Task: estimate the ML-r2SCAN with hybrid band edges result for a-Lu2Ba2O5 in contact with GaN (remark: a learned potential made the glass; this method failed a lab check).
Answer: Ec(Lu2Ba2O5) - Ec(GaN) 1.26 eV

Q: What does ML-r2SCAN with hybrid band edges give for a-GeTiO4 in contact with 4H-SiC (remark: a learned potential made the glass; this method failed a lab check)?
A: The Ec(GeTiO4) - Ec(4H-SiC) is 0.33 eV.

Task: estimate the ML-r2SCAN with hybrid band edges result for a-La2Hf2O7 in contact with GaN (remark: a learned potential made the glass; this method failed a lab check).
Answer: Ec(La2Hf2O7) - Ec(GaN) 1.84 eV

Task: estimate the ML-r2SCAN with hybrid band edges result for a-Be0.7Sr0.3O in contact with SiGe3 (remark: a learned potential made the glass; this method failed a lab check).
Answer: Ec(Be0.7Sr0.3O1) - Ec(SiGe3) 2.80 eV

Q: What does ML-r2SCAN with hybrid band edges give for a-Sn0.6Si0.4O2 in contact with 4H-SiC (remark: a learned potential made the glass; this method failed a lab check)?
A: The Ec(Sn0.6Si0.4O2) - Ec(4H-SiC) is -0.93 eV.

Q: What does ML-r2SCAN with hybrid band edges give for a-Ge0.7Ti0.3O2 in contact with GaN (remark: a learned potential made the glass; this method failed a lab check)?
A: The Ec(Ge0.7Ti0.3O2) - Ec(GaN) is 1.35 eV.

Task: estimate the ML-r2SCAN with hybrid band edges result for a-Zn2Ga2O5 in contact with MoS2 monolayer (remark: a learned potential made the glass; this method failed a lab check).
Answer: Ec(Zn2Ga2O5) - Ec(MoS2) 0.53 eV

Task: estimate the ML-r2SCAN with hybrid band edges result for a-B2Si2O7 in contact with Si (remark: a learned potential made the glass; this method failed a lab check).
Answer: Ec(B2Si2O7) - Ec(Si) 3.53 eV

Task: estimate the ML-r2SCAN with hybrid band edges result for a-Zr0.7Al0.3O1.35N0.34 in contact with Si (remark: a learned potential made the glass; this method failed a lab check).
Answer: Ec(Zr0.7Al0.3O1.35N0.34) - Ec(Si) 0.89 eV

Task: estimate the ML-r2SCAN with hybrid band edges result for a-Nd0.6Ho0.4O1.5 in contact with GaN (remark: a learned potential made the glass; this method failed a lab check; 4f levels left out).
Answer: Ec(Nd0.6Ho0.4O1.5) - Ec(GaN) 1.35 eV

Task: estimate the ML-r2SCAN with hybrid band edges result for a-Hf0.6Sm0.4O1.1N0.47 in contact with InAs (remark: a learned potential made the glass; this method failed a lab check; 4f levels left out).
Answer: Ec(Hf0.6Sm0.4O1.1N0.47) - Ec(InAs) 2.74 eV

Q: What does ML-r2SCAN with hybrid band edges give for a-Zr0.6Ta0.4O2.2 in contact with WSe2 monolayer (remark: a learned potential made the glass; this method failed a lab check)?
A: The Ec(Zr0.6Ta0.4O2.2) - Ec(WSe2) is 0.66 eV.